Machine-learning estimates for known or invented materials.

crystal; symmetry; functional; remark; result
rhombohedral UBi6O12; R-3, rhombohedral; ML-DD-RSH-CAM; -; estimated bandgap 3.87 eV
tetragonal La2Ca3O6; I4/mmm, tetragonal; an ML model of a calculation of effective masses (r2SCAN on HSE06's structure, without spin-orbit coupling); -; average hole effective mass 1.49 m0
YIr2 deposited on Si(110), with Li segregation; -; ML-r2SCAN with HSE06 band edges; this method failed a lab check; n-type Schottky barrier height 0.53 eV
tetragonal Sn2GaNi9; P4/mmm, tetragonal; ML-r2SCAN; -; rigidity modulus 88 GPa
Mo(110) on BaF2(110) (fluorite structure); -; ML-r2SCAN+rVV10 with HSE06 band edges; -; n-type Schottky barrier height 2.81 eV
WP2(010) [Cmc21] on top of Ca3GeO(110) [Imma]; -; ML-r2SCAN+rVV10; this method failed a lab check; work of interfacial separation 1.70 J/m2
β-(In0.125Ga0.875)2O3/β-AlGaO3 interface, (001) orientation, at the in-plane lattice constant of β-AlIn0.25Ga0.75O3; -; an ML model of a dielectric-dependent hybrid + spin-orbit coupling; this method failed a lab check; conduction band offset Ec(β-AlGaO3) − Ec(β-In0.25Ga1.75O3) 1.11 eV
tetragonal Ir3Mo3NiGa3Ca; I4mm, tetragonal; ML-r2SCAN+rVV10; -; enthalpy of formation -0.34 eV/atom
In0.3125Ga0.6875As0.8125Sb0.1875/In0.5Al0.5As on InP(001); -; ML-HSE06 + spin-orbit coupling; this method failed a lab check; conduction band offset Ec(In0.5Al0.5As) − Ec(In0.3125Ga0.6875As0.8125Sb0.1875) 0.42 eV
Bi(0001)–Al-terminated LiAlO2(101) (γ-LiAlO2 type) interface; -; ML-r2SCAN+rVV10 with HSE06 band edges; -; n-type Schottky barrier height 3.04 eV
monolayer α-In2Se3 (octahedral In down) on Cd(10-10); -; ML-r2SCAN+rVV10; -; energy per unit area to separate the interface into unrelaxed slabs 0.52 J/m2
Ag2GeS3(100) [Cmc21] on top of RuGe(100) [P213]; -; ML-r2SCAN+rVV10; this method failed a lab check; work of interfacial separation 1.30 J/m2